amorphous SiO2/HfO2 stack with an oxide layer whose cations are 75% cesium and 25% polonium / ML-DFT (r2SCAN) (remark: a learned potential made the glass; this method failed a lab check; the HfO2 is largely crystalline) / change in threshold voltage -1.94 V